Surrogate-model predictions

MnBi(101̄0) on top of Rb₂PbCl₆(110)
functional: surrogate r²SCAN+rVV10
remark: this method failed a lab check: work of separation
interface separation energy: 1.1 J/m²

P41212 Ti5Si4(001) on I4/mcm Zr2Si(001)
functional: surrogate r²SCAN+rVV10
interface separation energy: 3.9 J/m²

K₂SO₄(100) on top of Sr₂Ge(010)
functional: surrogate r²SCAN+rVV10
interface separation energy: 0.7 J/m²

FeNi₃(111) on top of TiGe₂(001)
functional: surrogate r²SCAN+rVV10
interface separation energy: 3.9 J/m²

Nb₅Ge₃(110) on top of YNi₂(100)
functional: surrogate r²SCAN+rVV10
interface separation energy: 3.5 J/m²

Fm-3m HfC(100) on Pnma Ca3SiO(100)
functional: surrogate r²SCAN+rVV10
remark: this method failed a lab check: work of separation
interface separation energy: 1 J/m²

Mo₅Ge₃(100) on top of Nb₃Se₄(101̄0)
functional: surrogate r²SCAN+rVV10
interface separation energy: 1.7 J/m²

Ca(111) on VSi-ended V3Si(001) (A15 structure)
functional: surrogate r²SCAN+rVV10
remark: this method has passed no lab check, and failed one on pairs that react
work of interfacial separation per unit area: 2.4 J/m²

Fm-3m Au(110) on P63/mmc Be(0001)
functional: surrogate r²SCAN+rVV10
interface separation energy: 2.7 J/m²

Hf(101̄0) on top of HgF₂(100)
functional: surrogate r²SCAN+rVV10
remark: this method failed a lab check: work of separation
interface separation energy: 5.8 J/m²

P-3m1 La2O3(01-11) on C2/m AlNbO4(001)
functional: surrogate r²SCAN+rVV10
interface separation energy: 1.2 J/m²

LaPt₂(110) on top of Cu₃Au(100)
functional: surrogate r²SCAN+rVV10
interface separation energy: 2.9 J/m²

FePt(001) on top of RuGe(110)
functional: surrogate r²SCAN+rVV10
remark: this method failed a lab check: work of separation
interface separation energy: 3.9 J/m²

Pnma IrGe(001) on P63/mmc WSe2(0001)
functional: surrogate r²SCAN+rVV10
remark: this method failed a lab check: work of separation
interface separation energy: 0.5 J/m²

In(001) on top of BaSnO₃(110)
functional: surrogate r²SCAN+rVV10
remark: this method failed a lab check: work of separation
interface separation energy: 1.1 J/m²

MgH₂(110) on top of BaSb₂O₆(112̄0)
functional: surrogate r²SCAN+rVV10
interface separation energy: 1.2 J/m²